Estimated by a model fitted to DFT

According to ML-r2SCAN+rVV10, Cmcm FeAl6(111) on Fm-3m Pt(100) has a work of separation of 5.17 J m⁻².
At the ML-r2SCAN+rVV10 level, FeF2(001) [P42/mnm] covered by Ti5Si4(001) [P41212] (remark: this method failed a lab check: work of separation) shows a work of separation of 2.51 J m⁻².
At the ML-r2SCAN+rVV10 level, FeCo(110) [Pm-3m] covered by Co2MnGe(111) [Fm-3m] shows a work of separation of 4.61 J m⁻².
At the ML-r2SCAN+rVV10 level, P3121 BaZnO2(01-12) on Fm-3m SrF2(110) shows a work of separation of 1.02 J m⁻².
At the ML-r2SCAN+rVV10 level, TaSe3(10-2) [P21/m] covered by Ni(110) [Fm-3m] shows a work of separation of 2.28 J m⁻².
At the ML-r2SCAN+rVV10 level, P-6m2 ZrTe(10-10) on Pm-3m HfRu(110) shows a work of separation of 1.85 J m⁻².
According to ML-r2SCAN+rVV10, Fm-3m HgF2(110) on I4/mmm Rb2HgO2(001) has a work of separation of 0.53 J m⁻².
According to ML-r2SCAN+rVV10, PbS(100) [Fm-3m] covered by PbSe(110) [Fm-3m] has a work of separation of 0.46 J m⁻².
According to ML-r2SCAN+rVV10, FeGa3(101) [P42/mnm] covered by W(110) [Pm-3n] (remark: this method failed a lab check: work of separation) has a work of separation of 4.36 J m⁻².
At the ML-r2SCAN+rVV10 level, Te2O5(001) [P21] covered by ScAlO3(001) [Pnma] shows a work of separation of 1.33 J m⁻².
According to ML-r2SCAN+rVV10, Co2FeSi(110) [Fm-3m] covered by Ti(10-10) [P63/mmc] has a work of separation of 4.85 J m⁻².
According to ML-r2SCAN+rVV10, LiNbO2(0001) [P63/mmc] covered by Pt3Ge(101) [I4/mcm] (remark: this method failed a lab check: work of separation) has a work of separation of 1.29 J m⁻².